YBr₂Cl (space group C2/m, no. 12) by ML-HSE06 -> predicted band gap 5.04 eV